Estimates for ideal, clean interfaces

Task: estimate the ML-r2SCAN+rVV10 result for cubic gallium arsenide (100) covered by orthorhombic strontium hafnate (001).
Answer: work of separation 1 J/m²

Task: estimate the ML-r2SCAN+rVV10 result for tetragonal VNi3 (112) covered by cubic ZrRh3 (111).
Answer: work of separation 4.9 J/m²

Q: What does ML-r2SCAN+rVV10 give for rhombohedral magnesium cyanamide (01-12) covered by hexagonal Nb2AlC (10-10) (remark: this method failed a lab check: work of separation)?
A: The work of separation is 0.6 J/m².

Q: What does ML-r2SCAN+rVV10 give for cubic Nb3Pt (111) covered by fcc platinum (111)?
A: The work of separation is 5.4 J/m².

Task: estimate the ML-r2SCAN+rVV10 result for bcc sodium (110) covered by L12 trinickel silicide (100).
Answer: work of separation 1.6 J/m²

Task: estimate the ML-r2SCAN+rVV10 result for skutterudite iridium triarsenide (100) covered by tetragonal Sr2Nb5O9 (001) (remark: this method failed a lab check: work of separation).
Answer: work of separation 1.5 J/m²

Q: What does ML-r2SCAN+rVV10 give for cubic potassium oxide (111) covered by cubic niobium-tin (111) (remark: this method failed a lab check: work of separation)?
A: The work of separation is 2.2 J/m².

Task: estimate the ML-r2SCAN+rVV10 result for orthorhombic K2PtS2 (001) covered by orthorhombic copper antimony disulfide (100).
Answer: work of separation 0.5 J/m²

Q: What does ML-r2SCAN+rVV10 give for P63/mcm Ti5Si3(10-10) on P63/mmc V2AlC(0001)?
A: The work of separation is 5 J/m².

Task: estimate the ML-r2SCAN+rVV10 result for orthorhombic Y3TaO7 (100) covered by bcc potassium (110) (remark: this method failed a lab check: work of separation).
Answer: work of separation 1 J/m²

Q: What does ML-r2SCAN+rVV10 give for rhombohedral sodium bifluoride (01-12) covered by hexagonal magnesium (10-10) (remark: this method failed a lab check: work of separation)?
A: The work of separation is 0.4 J/m².

Task: estimate the ML-r2SCAN+rVV10 result for orthorhombic RbO (011) covered by fcc aluminum (111) (remark: this method failed a lab check: work of separation).
Answer: work of separation 0.4 J/m²

Q: What does ML-r2SCAN+rVV10 give for Pnma Ni2Si(101) on Im-3m W(110)?
A: The work of separation is 5 J/m².

Q: What does ML-r2SCAN+rVV10 give for cubic cesium bromide (110) covered by orthorhombic Ag2BaSnSe4 (001)?
A: The work of separation is 0.2 J/m².

Q: What does ML-r2SCAN+rVV10 give for orthorhombic K2PtS2 (001) covered by hexagonal aluminum diboride (0001) (remark: this method failed a lab check: work of separation)?
A: The work of separation is 0.5 J/m².

Task: estimate the ML-r2SCAN+rVV10 result for cubic tin telluride (100) covered by cubic LaMg2 (111) (remark: this method failed a lab check: work of separation).
Answer: work of separation 1.8 J/m²

Task: estimate the ML-r2SCAN+rVV10 result for orthorhombic Ir2Si (001) covered by tetragonal molybdenum dioxide (100).
Answer: work of separation 1.6 J/m²

Q: What does ML-r2SCAN+rVV10 give for rhombohedral chromium triiodide (0001) covered by bcc tungsten (111) (remark: this method failed a lab check: work of separation)?
A: The work of separation is 1.4 J/m².

Task: estimate the ML-r2SCAN+rVV10 result for cubic sodium chloride (100) covered by cubic LaPb3 (110) (remark: this method failed a lab check: work of separation).
Answer: work of separation 0.3 J/m²

Q: What does ML-r2SCAN+rVV10 give for Pm-3m VTc(110) on P63/mmc LiO(11-20) (remark: this method failed a lab check: work of separation)?
A: The work of separation is 5.6 J/m².

Task: estimate the ML-r2SCAN+rVV10 result for P-3m1 Sb2Te(0001) on Fm-3m Pt(111).
Answer: work of separation 2.1 J/m²

Task: estimate the ML-r2SCAN+rVV10 result for cubic germanium (110) covered by cubic carbon (110).
Answer: work of separation 3.7 J/m²

Q: What does ML-r2SCAN+rVV10 give for I4/mmm Pa(110) on Pm-3n W(111)?
A: The work of separation is 4.9 J/m².

Q: What does ML-r2SCAN+rVV10 give for hexagonal cadmium (10-11) covered by fcc copper (110)?
A: The work of separation is 2.4 J/m².